Surrogate-model predictions

formula  functional  remark  work of separation [J/m²]
Co2MnSn(110)/Zr5Te6(10-11)  ML-estimated r2SCAN+rVV10  -  1.6
Ir2Si(001)/tetragonal barium titanate (100)  ML-estimated r2SCAN+rVV10  this method failed a lab check: work of separation  1.6
LaPd3(110)/Nb5Se4(100)  ML-estimated r2SCAN+rVV10  -  1.3
bismuth(0001)/Ca2AsI(10-11)  ML-estimated r2SCAN+rVV10  this method failed a lab check: work of separation  0.3
cobalt monoboride (210)/barium magnesium fluoride (010)  ML-estimated r2SCAN+rVV10  this method failed a lab check: work of separation  0.6
ScRh3(100)/YbHg(110)  ML-estimated r2SCAN+rVV10  -  3.3
Gd2BiO2(001)/Nb5Ge3(110)  ML-estimated r2SCAN+rVV10  -  2.9
rhodium(111) coating on orthorhombic perovskite-type lanthanum indate (001)  ML-estimated r2SCAN+rVV10  this method failed a lab check: a work of adhesion's change between two substrates  1.9
yttrium diboride (11-20)/copper aluminum disulfide (101)  ML-estimated r2SCAN+rVV10  this method failed a lab check: work of separation  1.9
holmium(0001)/HoMg(110)  ML-estimated r2SCAN+rVV10  -  2
P6422 TaSi2(0001) on Pm-3m YPd3(100)  ML-estimated r2SCAN+rVV10  -  4.1
I4/mcm CuAl2(101) on P-6m2 NbN(10-10)  ML-estimated r2SCAN+rVV10  -  2.3